Properties predicted by machine learning for possibly hypothetical materials (not first-principles results):

With ML-r2SCAN+rVV10, we obtain for a neutral Te vacancy in Rb4Cr3SbTe2Se6 (space group P1) (Te-rich) a formation enthalpy of 1.44 eV.
Calculations on a neutral O vacancy (V_O) in K2AlCr4IrO12 (space group No. 83) (O-rich) with ML-DFT (r2SCAN) yield a formation enthalpy of 2.97 eV.
With ML-DFT (r2SCAN), we obtain for a neutral Mo vacancy (V_Mo) in Mo5Ge3 (space group No. 140) (Mo-rich) a formation enthalpy of 0.54 eV.
Calculations on a neutral Ag vacancy (V_Ag) in Mg4PdAg3 (space group No. 123) (Ag-rich) with ML-DFT (r2SCAN) yield a formation enthalpy of 0.69 eV.
Calculations on a neutral Te vacancy (V_Te) in NaCd2InTe4 (space group No. 121) (Te-rich) with ML-r2SCAN+rVV10 yield a formation enthalpy of 2.41 eV.
Calculations on a neutral Ce vacancy (V_Ce) in CeMnNi4 (space group No. 216) (Ce-rich) with ML-DFT (r2SCAN) yield a formation enthalpy of 2.87 eV.
Calculations on a neutral Ni vacancy (V_Ni) in Sr3Ni3Zn (space group No. 63) (Ni-rich) with ML-DFT (r2SCAN) yield a formation enthalpy of 0.45 eV.
With ML-DFT (r2SCAN), we obtain for a neutral O vacancy (V_O) in EuTaO4 (space group No. 65) (O-rich) a formation enthalpy of 4.21 eV.